Estimated by a model fitted to DFT

Task: estimate the estimated r2SCAN+rVV10 result for R-3m LiPb(11-20) on R-3m PtCoO2(0001).
Answer: work of separation 3.68 J m-2

Task: estimate the estimated r2SCAN+rVV10 result for Fm-3m Au(110) on P4/mmm TiAl(001).
Answer: work of separation 4.35 J m-2